A fitted model's guesses for possibly hypothetical materials (not first-principles results).

1. crystalline Cr₃VC₄ on a-ZrO₂, interfacial oxygen 2 nm⁻²: ML-r2SCAN (remark: a learned potential made the glass) unrelaxed work of separation 3.13 J/m²
2. Sb₃Mg on a-ZrO₂: ML-r2SCAN (remark: a learned potential made the glass) unrelaxed work of separation 1.41 J/m²
3. Au₃W on a-Al₂O₃: ML-r2SCAN (remark: a learned potential made the glass) unrelaxed work of separation 0.69 J/m²
4. LaZn on amorphous Al2O3: ML-r2SCAN (remark: a learned potential made the glass) unrelaxed work of separation 2.79 J/m²
5. crystalline HfTaC2 on amorphous HfO2: ML-r2SCAN (remark: a learned potential made the glass) unrelaxed work of separation 2.04 J/m²
6. ZrV on amorphous HfO2: ML-r2SCAN (remark: a learned potential made the glass) unrelaxed work of separation 3.72 J/m²
7. Sc₃Ti on a-ZrO₂: ML-r2SCAN (remark: a learned potential made the glass) unrelaxed work of separation 5.01 J/m²
8. crystalline Ti₃WN₄ on a-HfO₂: ML-r2SCAN (remark: a learned potential made the glass) unrelaxed work of separation 2.03 J/m²
9. crystalline CoNbC₂ on a-ZrO₂: ML-r2SCAN (remark: a learned potential made the glass) unrelaxed work of separation 1.59 J/m²
10. crystalline Nb₃TaC₄ on a-HfO₂, interfacial oxygen 2 nm⁻²: ML-r2SCAN (remark: a learned potential made the glass) unrelaxed work of separation 3.34 J/m²
11. crystalline IrRu on amorphous ZrO2: ML-r2SCAN (remark: a learned potential made the glass) unrelaxed work of separation 1.63 J/m²
12. crystalline Pt₃Fe on a-Al₂O₃: ML-r2SCAN (remark: a learned potential made the glass) unrelaxed work of separation 1.38 J/m²
13. largely disordered Al₃Lu on a-ZrO₂, interfacial oxygen 7 nm⁻²: ML-r2SCAN (remark: a learned potential made the glass) unrelaxed work of separation 3.63 J/m²
14. Sb₃Si on a-HfSiO₄: ML-r2SCAN (remark: a learned potential made the glass) unrelaxed work of separation 0.26 J/m²
15. Lu₃Ca on a-SiO₂: ML-r2SCAN (remark: a learned potential made the glass) unrelaxed work of separation 3.36 J/m²
16. Nb₃La on a-SiO₂: ML-r2SCAN (remark: a learned potential made the glass) unrelaxed work of separation 2.09 J/m²
17. Ir₃Mo on a-ZrO₂: ML-r2SCAN (remark: a learned potential made the glass) unrelaxed work of separation 2.43 J/m²
18. AgZr on a-SiO₂: ML-r2SCAN (remark: a learned potential made the glass) unrelaxed work of separation 0.76 J/m²
19. Ni₃Y on a-HfO₂: ML-r2SCAN (remark: a learned potential made the glass) unrelaxed work of separation 2.96 J/m²
20. crystalline MoWN₂ on a-Al₂O₃, interfacial oxygen 2 nm⁻²: ML-r2SCAN (remark: a learned potential made the glass) unrelaxed work of separation 2.60 J/m²
21. AlAg on a-ZrO₂: ML-r2SCAN (remark: a learned potential made the glass) unrelaxed work of separation 1.69 J/m²
22. Pb₃Cr on a-ZrO₂: ML-r2SCAN (remark: a learned potential made the glass) unrelaxed work of separation 0.41 J/m²
23. crystalline W₃ZrC₄ on a-ZrO₂, interfacial oxygen 2 nm⁻²: ML-r2SCAN (remark: a learned potential made the glass) unrelaxed work of separation 3.59 J/m²
24. RuSc on a-SiO₂: ML-r2SCAN (remark: a learned potential made the glass) unrelaxed work of separation 2.63 J/m²
25. Ir₃W on a-SiO₂: ML-r2SCAN (remark: a learned potential made the glass) unrelaxed work of separation 0.77 J/m²
26. crystalline W on a-ZrO₂, interfacial oxygen 2 nm⁻²: ML-r2SCAN (remark: a learned potential made the glass) unrelaxed work of separation 3.34 J/m²
27. Cr₃Ta on a-HfO₂: ML-r2SCAN (remark: a learned potential made the glass) unrelaxed work of separation 3.19 J/m²
28. crystalline Mo3TiN4 on amorphous ZrO2: ML-r2SCAN (remark: a learned potential made the glass) unrelaxed work of separation 2.19 J/m²
29. crystalline V3CdN4 on amorphous HfO2 with 7 O/nm² between them: ML-r2SCAN (remark: a learned potential made the glass) unrelaxed work of separation 3.58 J/m²
30. Re₃Pd on a-HfO₂, interfacial oxygen 2 nm⁻²: ML-r2SCAN (remark: a learned potential made the glass) unrelaxed work of separation 2.33 J/m²
31. crystalline W₃Tc on a-ZrO₂: ML-r2SCAN (remark: a learned potential made the glass) unrelaxed work of separation 2.93 J/m²
32. WZr on amorphous HfO2 with 7 O/nm² between them: ML-r2SCAN (remark: a learned potential made the glass) unrelaxed work of separation 3.14 J/m²